Machine-learning estimates, not calculations

Q: What does ML-predicted r²SCAN+rVV10 give for an orthorhombic Pd3B(001)/β′-TaRu(101) junction?
A: The ideal work of separation is 4.29 J/m^2.

Task: estimate the ML-predicted r²SCAN+rVV10 result for a CsCl-type ThTe(110)/rhombohedral KLaO2(10-14) junction (remark: this method failed a lab check: work of separation).
Answer: ideal work of separation 0.96 J/m^2

Q: What does ML-predicted r²SCAN+rVV10 give for an orthorhombic IrSi(011)/δ-Ni2Si(100) junction?
A: The ideal work of separation is 3.38 J/m^2.

Q: What does ML-predicted r²SCAN+rVV10 give for a cubic TmAu(110)/tetragonal AgGaSe2(110) junction (remark: this method failed a lab check: work of separation)?
A: The ideal work of separation is 1.65 J/m^2.

Q: What does ML-predicted r²SCAN+rVV10 give for P63/mmc Nb2AlC(0001) on Fm-3m YH2(111)?
A: The ideal work of separation is 2.43 J/m^2.

Q: What does ML-predicted r²SCAN+rVV10 give for a hexagonal AuSn(0001)/NaTl-type LiGa(110) junction?
A: The ideal work of separation is 2.04 J/m^2.

Task: estimate the ML-predicted r²SCAN+rVV10 result for a fluorite ThO2(111)/rhombohedral Sr2NI(11-20) junction.
Answer: ideal work of separation 0.53 J/m^2

Task: estimate the ML-predicted r²SCAN+rVV10 result for a bcc Na(100)/trirutile MgTa2O6(100) junction (remark: this method failed a lab check: work of separation).
Answer: ideal work of separation 0.8 J/m^2

Task: estimate the ML-predicted r²SCAN+rVV10 result for a cubic HfW2(110)/tetragonal Cu2ZnGeS4(110) junction (remark: this method failed a lab check: work of separation).
Answer: ideal work of separation 3.01 J/m^2

Task: estimate the ML-predicted r²SCAN+rVV10 result for a tetragonal Cu2ZnSiTe4(103)/hexagonal WSe2(0001) junction.
Answer: ideal work of separation 0.24 J/m^2

Task: estimate the ML-predicted r²SCAN+rVV10 result for a cubic Ge(100)/cubic Si(111) junction.
Answer: ideal work of separation 2.22 J/m^2

Task: estimate the ML-predicted r²SCAN+rVV10 result for a Ce(001)/PbWO4(001) stack (remark: this method failed a lab check: a work of adhesion's change between two substrates).
Answer: ideal work of separation 1.76 J/m^2

Q: What does ML-predicted r²SCAN+rVV10 give for a 413 MAX phase AlTi4N3(0001)/cubic Ir(111) junction?
A: The ideal work of separation is 6.38 J/m^2.

Q: What does ML-predicted r²SCAN+rVV10 give for a Rh(111)/polar orthorhombic hafnia-type ZrO2(100) stack (remark: this method failed a lab check: a work of adhesion's change between two substrates)?
A: The ideal work of separation is 1.6 J/m^2.

Q: What does ML-predicted r²SCAN+rVV10 give for an Au(111)/ThO2(110) stack (remark: this method failed a lab check: a work of adhesion's change between two substrates)?
A: The ideal work of separation is 0.92 J/m^2.

Task: estimate the ML-predicted r²SCAN+rVV10 result for a cubic FeCo(110)/loellingite FeAs2(010) junction (remark: this method failed a lab check: work of separation).
Answer: ideal work of separation 2.59 J/m^2